Surrogate-model predictions

Q: What does surrogate HSE06 hybrid DFT give for Sn at the Si position next to the Si vacancy in beta-N4Si3?
A: The binding energy Eb for Sn_{Si}[0] + V_{Si}[4−] → (Sn_{Si}-V_{Si})[4−] (positive if bound) is 0.65 eV.

Task: estimate the ML-HSE06 hybrid DFT result for Be at the Hf position next to I at the O position in monoclinic HfO2 [No. 14].
Answer: binding energy Eb for Be_{Hf}[+] + I_{O}[4+] → (Be_{Hf}-I_{O})[5+] (positive if bound) 4.49 eV

Task: estimate the ML-estimated r2SCAN meta-GGA result for As_{i} diffusion in GeO2 [No. 136] (rutile, 3+ charge state).
Answer: migration barrier 2.12 eV

Task: estimate the ML-estimated HSE06 hybrid DFT result for Zr at the Y position next to Cu at an interstitial site in cubic O3Y2.
Answer: binding energy Eb for Zr_{Y}[+] + Cu_{i}[−] → (Zr_{Y}-Cu_{i})[0] (positive if bound) 0.74 eV

Q: What does ML-HSE06 hybrid DFT give for Li at the Zr position next to W at the Hf position in HfO4Zr [No. 7] (an ordered alloy) (remark: shallow levels aren't counted)?
A: The Ec − ε(3−/4−) is 0.43 eV.

Q: What does estimated r2SCAN meta-GGA give for S_{i} diffusion in SeZn (neutral charge state)?
A: The migration barrier is 0.63 eV.

Q: What does ML-estimated HSE06 hybrid DFT give for Mg on Si's site next to N on Si's site in 4H-SiC [P63mc]?
A: The binding energy Eb for Fermi level at the valence band maximum (positive if bound) is 0.69 eV.

Task: estimate the estimated HSE06 hybrid DFT result for As at the Te position next to P at the Te position in CdTe.
Answer: binding energy Eb for As_{Te}[+] + P_{Te}[−] → (As_{Te}-P_{Te})[0] (positive if bound) 0.59 eV

Q: What does ML-estimated HSE06 hybrid DFT give for Ta at the Zr position next to W at the Zr position in monoclinic O2Zr?
A: The binding energy Eb for Ta_{Zr}[+] + W_{Zr}[+] → (Ta_{Zr}-W_{Zr})[2+] (positive if bound) is -0.08 eV.

Q: What does estimated r2SCAN meta-GGA give for C migration by the interstitial mechanism in Al2O3 [C2/m] (θ-phase, charge +4)?
A: The migration barrier is 1.69 eV.

Task: estimate the ML-predicted HSE06 hybrid DFT result for Al at the Si position next to Ca at the Si position in N2OSi2 [No. 36].
Answer: binding energy Eb for Al_{Si}[0] + Ca_{Si}[+] → (Al_{Si}-Ca_{Si})[+] (positive if bound) 1.07 eV

Task: estimate the ML-HSE06 hybrid DFT result for F on O's site next to I on O's site in wurtzite BeO [P63mc].
Answer: binding energy Eb for F_{O}[+] + I_{O}[2+] → (F_{O}-I_{O})[3+] (positive if bound) -0.72 eV

Q: What does ML-estimated HSE06 hybrid DFT give for B at the In position next to C at an interstitial site in InP?
A: The binding energy Eb for B_{In}[0] + C_{i}[+] → (B_{In}-C_{i})[+] (positive if bound) is 1.15 eV.

Task: estimate the estimated HSE06 hybrid DFT result for Co at an interstitial site next to vanadium at an interstitial site in GaInO4Zn [No. 10] (an ordered alloy).
Answer: binding energy Eb for neutral defects (positive if bound) 0.59 eV

Q: What does ML-HSE06 hybrid DFT give for Lu at the Ga position next to Zn at the Ga position in CuAu-I ordered As2GaIn (an ordered alloy)?
A: The binding energy Eb for Fermi level at the conduction band minimum (positive if bound) is 0 eV.

Q: What does surrogate r2SCAN meta-GGA give for O_{i} diffusion in GaN (2- charge state)?
A: The migration barrier is 1.67 eV.